Every entry in this file is a machine-learned estimate of what the listed functional would return, not a calculated or measured result. Some random noise has been added.

System: the Mo/Si(110) interface with a single aluminum interstitial (remark: an idealized interface); functional: estimated DFT (r2SCAN); interfacial segregation energy: about -2.64 eV.
For an interstitial aluminum atom where Bi (arsenic type) meets Si(001) (remark: an idealized interface), the estimated DFT (r2SCAN) energy of segregation (dopant at the optimal interface site minus dopant in the semiconductor) is -1.58 eV.
For an extra molybdenum atom between lattice sites at the junction of a-Ca0.8Ge0.2O1.2 and SiGe(001) (remark: an idealized interface; a learned potential made the glass), we find the estimated DFT (r2SCAN) segregation energy per dopant atom to be -0.31 eV.
What does estimated DFT (r2SCAN) give for the interfacial dopant segregation energy of an extra silver atom between lattice sites in the interfacial region of Tm/SiGe(001) (remark: an idealized interface)? -2.5 eV.
The entry for carbon at a site normally held by Ge in the interfacial region of C49-TiSi2/Ge(111) (remark: an idealized interface) records the estimated DFT (r2SCAN) minimum segregation energy (interface minus semiconductor interior, at the most favourable site) as about -1.01 eV.
